# Surrogate-model predictions for known or invented materials (not first-principles results)

Rb2NaNbS4 (space group Fddd) was studied in ML-r²SCANh, where its enthalpy of formation equals -1.4 eV/atom.

Within ML-G0W0 with spin-orbit coupling, RbEr3Cr6S14 (space group C2/m) (remark: 4f levels left out) is found to have an estimated E_gap of 2.1 eV.

Within ML-r²SCAN+rVV10, cubic BaO (100) covered by hexagonal NdGa2 (0001) (remark: this method failed a lab check) is found to have a work of separation W_sep of 1.2 J/m².

Substitutional In on the Ge site (InGe) in Ge2SeS (space group P21/c) was studied in ML-HSE06 (remark: further charges may be stable), where its (0/-) thermodynamic transition level above the valence band edge equals 0.5 eV.

Within ML-r2SCAN, Ba10Ca2Si2Se2O13 (space group P1) is found to have an enthalpy of formation of -2.9 eV/atom.

Substitutional F on the O site (FO) in lead uranate (space group Pbcm) (in the growth that favours it most) was studied in ML-r²SCAN with HSE06 band edges (remark: further charges may be stable), where its defect formation energy E^f for a mid-gap Fermi level equals 0.1 eV.

a Ta2C contact on Ga2AsP (110) was studied in ML-r2SCAN, where its interfacial energy equals 1.2 J/m².

Ag2HgGeSe2S2 (space group C2) was studied in ML-r2SCAN, where its optical dielectric constant calculated with r2SCAN equals 9.

Within ML-r²SCAN with HSE06 band edges, substitutional N on the O site (NO) in magnesium gallate (space group Imma) (remark: further charges may be stable) is found to have a (0/-) thermodynamic transition level above the valence band edge of 2.5 eV.

ThSc8Pd2N5 (space group P63/mmc) was studied in ML-r2SCAN, where its intraband plasma frequency equals 2.8 eV.

Within ML-r²SCAN with HSE06 band edges, BePd on AlGaN2(0001) (remark: this method failed a lab check) is found to have an n-SBH of 1.7 eV.

Within ML-r2SCAN, Y2Hf3Ga3Cu4Si2Ir (space group P-62m) is found to have an estimated E_gap of 0.0 eV.

Within ML-r²SCAN+rVV10, B20H14O10Zn (space group P-1) is found to have an effective mass of electrons of 5 m_e.

A neutral P vacancy defect (VP) in TiSiP2 (space group Pmma) (P-rich) was studied in ML-r2SCAN, where its E_form equals 1.6 eV.

the La (111)/SrMoO4 (001) (scheelite structure) interface was studied in ML-r²SCAN+rVV10 (remark: this method failed a lab check), where its work of separation W_sep equals 1.6 J/m².

Within ML-HSE06, RaGaAlSe4(100) surface (space group P4/nbm) (from the bulk band edges) is found to have a valence band maximum below the vacuum level of 6.5 eV.